Mg solute in Ag at 600 K
functional: ML-r²SCAN
free energy of segregation to grain boundaries: -0.14 eV